| Formula | Theory | Remark | Formation energy per atom (E_form) [eV per atom] |
|---|---|---|---|
| amorphous Fe95Si5 oxide | ML-r2SCAN+rVV10 | a learned potential made the glass | -2.07 |
| amorphous 27.4Ga2O3·45.9SnO2·26.8ZnO | ML-r2SCAN+rVV10 | a learned potential made the glass | -1.83 |
| amorphous Ti73Ni27 oxide | ML-r2SCAN+rVV10 | a learned potential made the glass | -2.97 |
| amorphous Si79Ca21 oxynitride with 20% N | ML-r2SCAN+rVV10 | a learned potential made the glass | -2.64 |
| amorphous Co71Zr21N8 | ML-r²SCAN | a learned potential made the glass | -0.13 |
| Fe92B8 metallic glass | ML-r²SCAN | a learned potential made the glass | 0.10 |
| amorphous Ta42Hf41Nb17 oxide | ML-r2SCAN+rVV10 | a learned potential made the glass | -3.25 |
| amorphous 60.2ZnO·20.5Ga2O3·19.3MgO | ML-r2SCAN+rVV10 | a learned potential made the glass | -1.92 |
| amorphous Hf74Ni26 oxide | ML-r2SCAN+rVV10 | a learned potential made the glass | -3.39 |
| amorphous 62.2SnO2·26.7ZnO·6.1In2O3·5Ga2O3 | ML-r2SCAN+rVV10 | a learned potential made the glass | -1.74 |
| amorphous 59.6HfO2·17La2O3·23.4BaO | ML-r2SCAN+rVV10 | a learned potential made the glass | -3.66 |
| amorphous Zr36Mg30La22Hf12 oxide | ML-r2SCAN+rVV10 | a learned potential made the glass | -3.52 |
| a-Si0.4B0.3Al0.22Zr0.08O1.588N0.101 | ML-r2SCAN+rVV10 | a learned potential made the glass | -2.80 |
| amorphous Ge33Si14In11Se42 | ML-r2SCAN+rVV10 | a learned potential made the glass | -0.17 |
| amorphous Si51W39As10 oxide | ML-r2SCAN+rVV10 | a learned potential made the glass | -2.45 |
| amorphous 84.4SiO2·12.1La2O3·3.5B2O3 | ML-r2SCAN+rVV10 | a learned potential made the glass | -3.12 |